Estimates from a network trained on simulations for known or invented materials:

formula	symmetry	case	method	remark	result
Hg0.625Zn0.375S0.1875Se0.8125/In0.25Al0.75As on GaAs(001)	-	-	ML-HSE06 with spin–orbit coupling	this method failed a lab check	hole barrier from the first layer into the second 0.0 eV
Ca3Ni4Si4Mo3	I4/mmm	neutral Mo vacancy, Mo-rich	ML-r²SCAN	-	formation energy 1.8 eV
Sr5InPb4	P2/m	-	ML-r²SCAN	-	estimated band gap 0.0 eV
C11H9ClO4	I-42m	-	ML-r2SCAN+rVV10	-	mean electron effective mass 7 electron masses
orthorhombic Mg2O2Cl3	Ccce	-	ML-HSE06	-	estimated band gap 3.0 eV
orthorhombic ScRh4Si2	Cmce	(201) face	ML-r²SCAN	-	work function 4.6 eV
MgS0.4375Te0.5625/In0.125Ga0.875Sb on InP0.8125Sb0.1875(001)	-	-	ML-HSE06 with spin–orbit coupling	this method failed a lab check	hole barrier from the first layer into the second -1.7 eV
cubic InCu6Pt9	Fm-3m	(111) face	ML-r²SCAN	-	surface energy 1.6 J/m²
hexagonal PdTl	P6/mmm	-	ML-r²SCAN	-	plasma frequency 5.3 eV
BaSr(SeO3)2	Pa-3	(100) surface	ML-r²SCAN	-	ionization potential 5.8 eV
monoclinic Co3OF5	P2_1	-	ML-r2SCAN+U	-	mean electron effective mass 31 electron masses
YV2Al4	I4/mmm	V and Y on each other's sites, charge: 0	ML-r²SCAN	-	energy to exchange two nearby atoms 2.3 eV